Formula  Symmetry  Theory  Remark  Maximum zone-center phonon frequency (no LO-TO splitting) [cm-1]
Ta7TlO19  P-6c2  ML-r2SCAN meta-GGA  without LO-TO splitting  964